Estimated by a model fitted to DFT

Ga2O3 [C2/m], arsenic hopping via vacancies, β-phase, on O's site, paired with a vacancy of O, charge +1
functional: ML-HSE06
long-range migration barrier: 2.52 eV

hexagonal La2O3, interstitial Cl atoms in the +1 charge state
functional: ML-r2SCAN
activation energy for migration: 1.21 eV